Within ML-r2SCAN, Ti3Mn2Pb5O15 in P21/c is found to have an ion-clamped dielectric constant (r²SCAN) of 6.68.

Within ML-r²SCAN+rVV10 with HSE06 band edges, the ML SnO/IrO2(110) interface (remark: this method failed a lab check) is found to have an electron barrier height of 2.24 eV.

amorphous P0.9Be0.1O2.35 on top of 4H-SiC was studied in ML-r²SCAN with hybrid band edges (remark: a learned potential made the glass; this method failed a lab check), where its band offset CBM(insulator) − CBM(semiconductor) equals 4.67 eV.

Within ML-r²SCAN+rVV10, RbLaS2 in R-3m (remark: without LO-TO splitting) is found to have a maximum zone-center phonon frequency (no LO-TO splitting) of 252 1/cm.